Source of all values: a machine-learned model estimating the named method's output, not calculations or measurements. Some random noise has been added.

In this work, the binding energy for the nearest-neighbour pair of a single Ti adatom and an adsorbed Au atom in 1L WSe2 (remark: all defects neutral) at the ML-predicted hybrid DFT (HSE06) level is 2.6 eV.
If you need the relaxed work of adhesion for Au (111) in contact with TiO2-terminated SrTiO3 (001) across an interface containing H at 13.2 atoms per nm² (remark: this method failed a lab check: a work of adhesion's change between two substrates), ML-predicted r2SCAN+rVV10 gives 0.58 J/m^2.
Here the best-site segregation energy for Zn on a host lattice site at an interface site in the Ta2Si (CuAl2 type)/Si (100) stack (remark: an idealized interface) is given by ML-predicted DFT (r2SCAN) as -1.8 eV.
The ML-predicted DFT (r2SCAN) result for the segregation energy per atom (most stable interface position minus a position inside the semiconductor) of a single In atom replacing Si sitting between the HfRu film and the Si (100) surface (remark: an idealized interface) is -1.2 eV.
The ML-predicted DFT (r2SCAN) result for the work of separation after relaxation of the Tl (0001)/MoSi2 (001) interface after the addition of Cl at a coverage of 1.44 ML (remark: not checked against measurements) is 0.4 J/m^2.
The ML-predicted hybrid DFT (HSE06) result for the binding energy Eb (neutral defects, positive = bound) of a nearest-neighbor Cu_Si–Y_Ge pair in zinc blende SiGe (compositionally ordered alloy) is 2.2 eV.
The ML-predicted DFT (r2SCAN) functional places the interfacial segregation energy for the RhSi/SiGe (100) interface with an extra vanadium atom between lattice sites (remark: an idealized interface) at -1.4 eV.
ML-predicted DFT (r2SCAN) work of separation for the Ag (001)/CaF2 (111) stack with 6.7e14 atoms/cm² of Ti between the layers (remark: not checked against measurements): 1.05 J/m^2.
Modelling a cluster of one Al substituted next to a vacancy in diamond cubic Si with the B interstitial attached (remark: all defects neutral) with ML-predicted hybrid DFT (HSE06), one finds that the binding energy of the added interstitial is 6.00 eV.
Entry for substitutional Al on the Si site where Sc meets SiGe (110) (remark: an idealized interface): ML-predicted DFT (r2SCAN) interfacial dopant segregation energy = -0.9 eV.
ML-predicted hybrid DFT (HSE06) puts the pair binding energy (positive = bound) for neutral pair from neutral constituents for a substitutional In impurity at the Ge site next to a substitutional vanadium impurity at the Si site in zinc-blende SiGe (F4̄3m, an ordered alloy) at 1.09 eV.
This section concerns As on S's site next to H on S's site in 2H-WS2 (P63/mmc), whose binding energy (positive if they attract) (between neutral defects) in ML-predicted hybrid DFT (HSE06) is 0.85 eV.
Question: For the Ti_{i}–Au_{i} complex in fluorite CaF2, what is the pairing energy for neutral pair from neutral constituents (energy released on pairing) in ML-predicted hybrid DFT (HSE06)? Answer: 3.3 eV.
Using ML-predicted DFT (r2SCAN), we find that the solute segregation energy (energy with the dopant at its preferred interface site less that with it in the semiconductor) for B on the Ge sublattice at the buried interface of EuSi2-covered Ge (110) (remark: an idealized interface) is -0.7 eV.
The ML-predicted r2SCAN+rVV10 functional places the relaxed separation work (lower of the values for leaving the impurity on the film or on the substrate) for a film of Pd (111) on RuO2 (100) with 14.4 F atoms per square nanometre at the interface (remark: this method has passed no lab check, and failed one on pairs that react) at 1.73 J/m^2.
Question: For the TeAl3V complex in diamond cubic Si, what is the cluster binding energy (isolated neutral vacancy and dopants minus the neutral cluster) in ML-predicted hybrid DFT (HSE06)? Answer: about 6.4 eV.
Note on the Cl$_{\mathrm{S}}$–Li$_{\mathrm{W}}$ pair in 2H-WS$_2$: binding energy E$_b$ for neutral defects (energy cost of separating the pair) with ML-predicted hybrid DFT (HSE06) is 2.1 eV.
